Machine-learning estimates, not calculations

monoclinic HfO2 (space group P21/c), nearest-neighbour configuration of a single Sc atom replacing Hf and the N_i defect; ML-predicted HSE06 (remark: shallow levels aren't counted); energy of the 0/-2 transition above the valence band top: 2.9 eV
2H-AlN, complex of selenium in place of one nitrogen atom and an extra, interstitial iron atom; ML-estimated HSE06; fixed-charge binding energy for Se_N(+1) + Fe_i(+2) → Se_N–Fe_i(+3): -1.03 eV
4H-SiC (space group P63mc), extra K atom between lattice sites and a single F interstitial side by side; ML-estimated HSE06; binding energy (positive if they attract) (F_i(+1) + K_i(+1) → F_i–K_i(+2)): 0.12 eV
rutile GeO2 (space group P42/mnm), one F atom in an interstitial position as a nearest neighbour of the Zr_Ge substitutional defect; surrogate HSE06; fixed-charge binding energy for Zr_Ge(0) + F_i(+1) → Zr_Ge–F_i(+1): 0.58 eV
diamond cubic Si, Pd_Si-Cl_i complex; ML-predicted HSE06 (remark: shallow levels aren't counted); thermodynamic charge transition level (+1/0) from the valence band: 0.58 eV
zinc-blende GaP (space group F-43m), substitutional Li on the Ga site in the first coordination shell of Cu on the Ga sublattice; surrogate HSE06 (remark: shallow levels aren't counted); -2/-3 thermodynamic level (from VBM): 1.04 eV
HfZrO4 (space group Pc), Be in place of one Hf atom next to P replacing an O atom, an ordered alloy; ML-estimated HSE06; binding energy (attraction positive) for Be_Hf(-2) + P_O(+5) → Be_Hf–P_O(+3): 4.74 eV
bixbyite In2O3, Se_O substitutional defect adjacent to one N atom in place of a host O atom; estimated HSE06 (remark: shallow levels aren't counted); ε(+4/+3) above the valence band maximum: 0.97 eV